Machine-learning estimates, not calculations

With surrogate r2SCAN+rVV10, we obtain for the P6/mmm AlB2(10-12)/P6_3/mmc Tb(0001) interface a work of separation of 3.72 J/m².
With surrogate r2SCAN+rVV10, we obtain for the P-6m2 TaN(10-11)/I4/mmm NbPd3(101) interface a work of separation of 4.43 J/m².
Calculations on Fm-3m RaF2(111) on P63mc ZnS(0001)B with surrogate r2SCAN+rVV10 yield a work of separation of 0.91 J/m².
Calculations on the Pmc2_1 InGaN2(110) [wurtzite (10-10)]/P2_12_12_1 BaSiO3(001) interface with surrogate r2SCAN+rVV10 yield a work of separation of 1.41 J/m².